Ho$_{2}$Rh$_{3}$Ga (P-3m1), (10-12) facet; ML-r2SCAN; adsorption energy of O by r2SCAN: -1.56 eV
Ta$_{5}$N$_{4}$ (I4/m), (001) facet; an ML model of the study of adsorption in HSE06+D4 (starting from r2SCAN's structures); adsorption energy of OH by HSE06+D4: -1.36 eV
ScGa$_{2}$ (Cmmm), (131) facet; an ML model of the study of adsorption in HSE06+D4 (starting from r2SCAN's structures); adsorption energy of OH by HSE06+D4: -1.68 eV
Sc2AlRu (Fm-3m), (110) surface; an ML model of the study of adsorption in HSE06 (starting from r2SCAN's structures); adsorption energy of H by HSE06: -1.22 eV
TiNb3C3 (P21/m), (100) surface; an ML model of the study of adsorption in HSE06 (starting from r2SCAN's structures); adsorption energy of F by HSE06: -2.02 eV
Hf2V3Al (R-3m), (0001) surface; an ML model of the study of adsorption in HSE06+D4 (starting from r2SCAN's structures); adsorption energy of CO by HSE06+D4: -3.51 eV
Zn$_{3}$Nb$_{2}$MoB$_{4}$ (Amm2), (010) facet; an ML model of the study of adsorption in HSE06 (starting from r2SCAN's structures); adsorption energy of S by HSE06: -1.62 eV
Lu$_{4}$NbTl$_{2}$SbRh$_{3}$ (R-3), (11-23) facet; ML-r2SCAN; adsorption energy of S by r2SCAN: -3.03 eV
RbIn6Si (R-3m), (0001) surface; ML-RPBE; adsorption energy of O by RPBE: -0.06 eV
AlHfN$_{2}$ (R-3m), (10-14) facet; an ML model of the study of adsorption in HSE06+D4 (starting from r2SCAN's structures); adsorption energy of S by HSE06+D4: -2.14 eV
HfIr (Cmcm), (010) facet; ML-RPBE; adsorption energy of CO by RPBE: -1.43 eV
CoRhPt$_{2}$ (P4/mmm), (102) facet; an ML model of the study of adsorption in HSE06 (starting from r2SCAN's structures); adsorption energy of H by HSE06: -0.61 eV
ScMgPdAu (F-43m), (331) facet; ML-r2SCAN; adsorption energy of H by r2SCAN: -0.50 eV
LaIn2Ge2 (I4/mmm), (110) surface; ML-RPBE; adsorption energy of N by RPBE: 0.24 eV
Zr (P63/mmc), (20-23) surface; an ML model of the study of adsorption in HSE06 (starting from r2SCAN's structures); adsorption energy of O by HSE06: -3.50 eV
Mg$_{2}$InAgSeS$_{3}$ (C2/c), (010) facet; ML-r2SCAN; adsorption energy of S by r2SCAN: 0.24 eV
AgMgHgSnTe$_{4}$ (I-4), (101) facet; an ML model of the study of adsorption in HSE06+D4 (starting from r2SCAN's structures); adsorption energy of H by HSE06+D4: -0.03 eV
Ga2IrRh (Fm-3m), (110) surface; ML-r2SCAN; adsorption energy of C by r2SCAN: 2.94 eV
Al$_{5}$SiAs$_{4}$ (I-4), (102) facet; ML-r2SCAN; adsorption energy of H by r2SCAN: -0.57 eV
Hf4In3NiN3 (P4/nmm), (110) surface; ML-RPBE; adsorption energy of H by RPBE: -0.53 eV
PrPtIn (P-62m), (10-10) surface; ML-RPBE; adsorption energy of O by RPBE: -1.59 eV
BaBe$_{2}$Ag$_{4}$Te$_{11}$O$_{22}$ (Cmc2$_{1}$), (110) facet; ML-RPBE; adsorption energy of H by RPBE: 0.03 eV
SrCa2Zn (Cmcm), (150) surface; ML-RPBE; adsorption energy of CO by RPBE: -1.11 eV
Zn$_{2}$O (P6$_{3}$mc), (10-11) facet; an ML model of the study of adsorption in HSE06+D4 (starting from r2SCAN's structures); adsorption energy of O by HSE06+D4: 0.95 eV